These calculated values have been blurred a little, so none is exact.

As for Sc on Hf's site next to interstitial H in monoclinic HfO2 (P21/c), the metastable (1−/2−) CTL above the VBM with approximate DFT-HSE06 comes out at 2.90 eV.
Turning to the yttrium-fluorine pair (Y_Sn–F_O) in α-SnO (remark: F_O–Y_Sn(+2) has rearranged away from the named sites), the approximate DFT-HSE06 metastable (2+/1+) CTL above the VBM amounts to 0.36 eV.
The approximate DFT-r2SCAN value of the metastable (1−/2−) CTL above the VBM for the oxygen-germanium pair (O_N–Ge_Al) in wurtzite AlN (P6_3mc, no. 186) is 4.96 eV.
Question: For the hydrogen-vacancy pair (H_i–V_In) in bixbyite In2O3 (Ia-3, no. 206), what is the metastable (1−/2−) CTL above the VBM in approximate DFT-r2SCAN? Answer: about 1.3 eV.
Density functional theory with approximate DFT-HSE06 puts the metastable (2+/1+) CTL above the VBM for the tellurium-sulfur pair (Te_P–S_P) in zincblende GaP at 1.5 eV.
The approximate DFT-r2SCAN result for the metastable (2+/1+) CTL above the VBM of the magnesium-chlorine pair (Mg_Zr–Cl_O) in monoclinic ZrO2 (remark: the host may rearrange around Cl_O–Mg_Zr(+1)) is about 0.0 eV.
Approximate DFT-HSE06 | the zirconium-nitrogen pair (Zr_Sc–N_O) in C-type Sc2O3 (remark: N_O–Zr_Sc(+5) has rearranged away from the named sites; N_O–Zr_Sc(+5) may not be converged) | metastable (5+/4+) CTL above the VBM | about 1.06 eV
The approximate DFT-HSE06 data give the metastable (1−/2−) CTL above the VBM for the lithium-gallium pair (Li_i–Ga_Si) in quartz (SiO2) (P3_221, no. 154) (remark: Ga_Si–Li_i(-2) can rearrange into a lower defect; the host may rearrange around Ga_Si–Li_i(-2); some electrons of Ga_Si–Li_i(-2) may be the host's own; Ga_Si–Li_i can rearrange into a lower defect) as 6.68 eV.
For the metastable (1+/0) CTL above the VBM for the titanium-carbon pair (Ti_Hf–C_O) in baddeleyite-type HfO2, the approximate DFT-r2SCAN value is 2.48 eV.
